Estimates, from a fitted model

ML-estimated volume per atom [Å³]
Th₂Si₄Ru₃ 17.2
NpP2Li2NO8 12.7
CsK₂UP₂CO₈ 16.7
Th3Ge13Rh4 18.5
NdU₂Sb₃O₁₅ 14.5
UAg₄Cd₁₅ (Pbcn) 21
Th₂Si₃ 22
KUGe₂O₇ 15.8